# Learned estimates of DFT results for materials that may not exist (not first-principles results)

ML-r2SCAN+rVV10 gives Sn4AsSe3 in P2/c a minimum plasma frequency of 3.6 eV. ML-r2SCAN meta-GGA gives rhombohedral Ba₂La₅Co₂Sn₂Au in R3m a minimum plasma frequency of 1.4 eV. ML-r2SCAN+U gives triclinic Bi₂MnPt₃O₈ in P-1 a minimum plasma frequency of 0.9 eV. ML-r2SCAN meta-GGA predicts that monoclinic TcCrGe₄ in C2/m has a minimum plasma frequency of 1.5 eV. ML-r2SCAN meta-GGA predicts that trigonal Y₅Cu₁₀Sn₃Au₂ in P3 has a minimum plasma frequency of 2.3 eV. ML-r2SCAN meta-GGA gives orthorhombic La₂ZnTi in Pmmm a minimum plasma frequency of 2.2 eV. ML-r2SCAN+rVV10 gives Sn8GeAs3Te4 in P4/mbm a minimum plasma frequency of 4.6 eV. ML-r2SCAN meta-GGA predicts that tetragonal HfMg₂Ge in I4/mmm has a minimum plasma frequency of 4.1 eV. ML-r2SCAN meta-GGA predicts that monoclinic Sc₈CoAu₂ in C2/m has a minimum plasma frequency of 1.0 eV. ML-r2SCAN meta-GGA predicts that orthorhombic Ba₂La₈Mg₅Ag₆Ir₆ in Fmm2 has a minimum plasma frequency of 1.8 eV. ML-r2SCAN meta-GGA predicts that tetragonal Li₄In₃Ga₆Au₂ in P4/mmm has a minimum plasma frequency of 5.3 eV. ML-r2SCAN+rVV10 gives monoclinic Zr₄O₅Se in C2/m a minimum plasma frequency of 0.9 eV. ML-r2SCAN meta-GGA predicts that hexagonal Y₃In₄ in P6₃/m has a minimum plasma frequency of 2.3 eV. ML-r2SCAN meta-GGA gives hexagonal ErHgSn in P6₃/mmc a minimum plasma frequency of 2.1 eV. ML-r2SCAN meta-GGA predicts that tetragonal Cr₅Zn₃ in I4/mcm has a minimum plasma frequency of 1.2 eV. ML-r2SCAN meta-GGA gives orthorhombic Sc₃Ga₂Ni₈Ge₉Bi₂ in Immm a minimum plasma frequency of 2.0 eV. ML-r2SCAN+rVV10 predicts that tetragonal OAg₂Sb₂ in P4/nmm has a minimum plasma frequency of 1.3 eV. ML-r2SCAN meta-GGA predicts that orthorhombic ScPAs₃ in Pbca has a minimum plasma frequency of 1.0 eV. ML-r2SCAN meta-GGA predicts that hexagonal Ca₁₀Pt₇Si₃ in P6₃/mcm has a minimum plasma frequency of 1.1 eV. ML-r2SCAN meta-GGA predicts that Hf3TiPt12 in P4/mmm has a minimum plasma frequency of 1.7 eV. ML-r2SCAN meta-GGA gives orthorhombic YMnIn₃ in Pnma a minimum plasma frequency of 2.2 eV. ML-r2SCAN meta-GGA gives orthorhombic LuAuAl in Pnma a minimum plasma frequency of 3.1 eV. ML-r2SCAN+U+rVV10 gives tetragonal Pb₂TiO₃ in P4/mmm a minimum plasma frequency of 1.4 eV. ML-r2SCAN meta-GGA predicts that monoclinic Y₃ZnGa₃ in C2/m has a minimum plasma frequency of 1.9 eV.